Properties predicted by machine learning for possibly hypothetical materials (not simulated directly):

Compound & Symmetry & Case & Method & Remark & Result \\
\hline
HgCd3S4 & Pmn21 & (100) surface, from the bulk band edges & ML-HSE & - & ionization potential (IP) 6.51 eV \\
Sc$_2$PdS & Cmcm, #63 & neutral vacant sulfur site (VS), S-rich limit & ML-r2SCAN+rVV10 & - & formation energy 4.70 eV \\
La2V5Bi3 & P-3m1 & - & ML-r2SCAN+rVV10 & - & formation enthalpy -0.33 eV atom⁻¹ \\
Zr$_2$Ga$_3$Rh & Cmcm, #63 & - & ML-r²SCAN & - & shear modulus G 73 GPa \\
YVS4 & I41/amd & - & ML-HSE & - & high-frequency dielectric constant 6.57 \\
6H-SiC(0001) covered by NiB & - & - & ML-r2SCAN with HSE06 band edges & this method failed a lab check & barrier height Φ$_{Bn}$ 1.47 eV \\
MgNi$_3$Zn(15-1) slab & C2/c, #15 & - & ML-r²SCAN & - & E$_{surf}$ 1.68 J/m^2 \\
K3YBi2Te6 & R-3m & at 300 K & ML-r2SCAN+rVV10 & - & k$_L$ (no isotope scattering) 1.32 W/(m K) \\
Mo$_2$Pt$_9$Cu & P4/mmm, #123 & - & ML-r²SCAN & - & shear modulus G 96 GPa \\
SrCr$_2$F$_6$ & C2/m, #12 & - & ML-r2SCAN+U & - & effective mass of electrons 3.9 m_e \\
hexagonal LaGa$_2$(10-11) deposited on hexagonal Ru(0001), coincidence cell 2 & - & - & ML-r2SCAN+rVV10 & this method failed a lab check & separation work 3.32 J/m^2 \\
amorphous 75.8ZrO$_2$-9.9La$_2$O$_3$-14.3HfO$_2$ (mol%) & - & - & ML-r2SCAN+rVV10 & a learned potential made the glass & dens. 6.16 g/cm3 \\
KAuSiS$_3$ & C2/m, #12 & - & ML-r2SCAN+rVV10 & - & effective mass of electrons 0.46 m_e \\
CoGeF$_6$ & I4/mmm, #139 & - & ML-r²SCAN & - & m$_h$* 25.8 m_e \\
a-Lu$_{0.5}$Ti$_{0.5}$O$_{1.5}$N$_{0.17}$–4H-SiC interface & - & - & ML-r2SCAN with hybrid band edges & a learned potential made the glass; this method failed a lab check & electron injection barrier -0.36 eV \\
amorphous Al53Co47 oxynitride with 47% N & - & - & ML-r²SCAN & a learned potential made the glass & static dielectric constant ε$_0$ 12.5 \\
V5GaS4 & I4/m & (001) surface & ML-r²SCAN & - & work function φ 4.14 eV \\
Sn & I4$_1$/amd, #141 & dilute-limit Pd incorporation & ML-r²SCAN & - & enthalpy of solution from the pure element -0.49 eV \\
CaCu$_3$Ti$_4$O$_{12}$ & Im-3, #204 & - & ML-HSE & - & high-frequency dielectric constant 5.81 \\
Ba2Pb & P63/mmc & (10-11) surface & ML-r²SCAN & - & work function φ 2.34 eV \\
La$_9$In$_2$Ga & P4/mmm, #123 & - & ML-r²SCAN & - & shear modulus G 21.0 GPa \\
AgZn$_2$InTe$_4$ & I-42m, #121 & vacant zinc site (VZn) & ML-r2SCAN with HSE06 band edges & further charges may be stable & trap level E$_t$ − E$_v$ (−1/0) 0.15 eV \\
ZnGeN2 & Pna21 & interstitial H, in the growth that favours it most & ML-r2SCAN with HSE06 band edges & further charges may be stable & formation energy (E$_F$ = E$_g$/2) 1.22 eV \\
Sr$_{11}$Ni$_2$Mo$_6$O$_{31}$ & R-3m, #166 & - & ML-r2SCAN+U & - & bulk elastic modulus 124 GPa \\